crystal, method, remark, result
La0.5Bi0.5ScO3/BiScO3 on La0.5Bi0.5ScO3(001), an ML model of a dielectric-dependent hybrid+SOC, this method failed a lab check, valence-band edge of La₀.₅Bi₀.₅ScO₃ above that of BiScO₃ -0.09 eV
"NaSbO₃/La₀.₅Bi₀.₅Ga₀.₂₅Sc₀.₇₅O₃ interface, pseudomorphic on SrTiO₃(001)", an ML model of a dielectric-dependent hybrid+SOC, this method failed a lab check, valence-band edge of NaSbO₃ above that of La₀.₅Bi₀.₅Ga₀.₂₅Sc₀.₇₅O₃ -1.66 eV
"PbSnO₃/BiGa₀.₅In₀.₅O₃ interface, pseudomorphic on SrTiO₃(001)", an ML model of a dielectric-dependent hybrid+SOC, this method failed a lab check, valence-band edge of PbSnO₃ above that of BiGa₀.₅In₀.₅O₃ -0.31 eV
"Ba₀.₅Pb₀.₅HfO₃/La₀.₅Bi₀.₅In₀.₅Lu₀.₅O₃ interface, pseudomorphic on KNbO₃(001)", an ML model of a dielectric-dependent hybrid+SOC, this method failed a lab check, valence-band edge of Ba₀.₅Pb₀.₅HfO₃ above that of La₀.₅Bi₀.₅In₀.₅Lu₀.₅O₃ -0.41 eV
"Ba₀.₅Pb₀.₅SnO₃/KTa₀.₅Nb₀.₅O₃ interface, pseudomorphic on KNbO₃(001)", an ML model of a dielectric-dependent hybrid+SOC, this method failed a lab check, valence-band edge of Ba₀.₅Pb₀.₅SnO₃ above that of KTa₀.₅Nb₀.₅O₃ 0.23 eV
"SrZrO₃/PbSnO₃ interface, pseudomorphic on SrGeO₃(001)", an ML model of a dielectric-dependent hybrid+SOC, this method failed a lab check, valence-band edge of SrZrO₃ above that of PbSnO₃ -0.89 eV
AgTa0.25Nb0.75O3/BiScO3 on YInO3(001), an ML model of a dielectric-dependent hybrid+SOC, this method failed a lab check, valence-band edge of AgTa₀.₂₅Nb₀.₇₅O₃ above that of BiScO₃ 0.01 eV
"K₀.₅Ag₀.₅Ta₀.₇₅Nb₀.₂₅O₃/AgNbO₃ interface, pseudomorphic on Ba₀.₅Pb₀.₅TiO₃(001)", an ML model of a dielectric-dependent hybrid+SOC, this method failed a lab check, valence-band edge of K₀.₅Ag₀.₅Ta₀.₇₅Nb₀.₂₅O₃ above that of AgNbO₃ -0.56 eV